Estimates, from a fitted model

# ML-estimated volume per atom [Å³]
H12C4F5N | 8.85
La2Pd2.25Sn0.75Si5 | 19.05
Cs0.81Rb0.19SnI3 | 45.0
Na3IrC6N6 | 16.95
H10WC2S3Br2O | 13.67
monoclinic NaC4O3Br2H4I (C2/c, monoclinic) | 16.41
CeH6N3O9 | 10.86
In2Fe2Au2O9 | 12.11
EuH6Ga3C6N6O3 | 13.10
Rb4Zn3F10 | 15.19
H9V4SClO2 | 9.91
TaCrNi6 | 11.74
monoclinic BaNbPH2O7 (P21/c, monoclinic) | 12.89
RbLaMo2O8 | 15.52
LiCoVO4 | 10.55
YbCdCu | 21.7
Tm(AlS2)3 | 20.8
Cs4Cu2PdF12 | 18.35
Mg2PbS4 | 22.3
Na2YGaSi4O12 | 12.72
NiHoAsO5 | 12.04
Na5SmSi3 | 25.6
GaPdS | 17.36
BaMnVAs2O7 | 14.43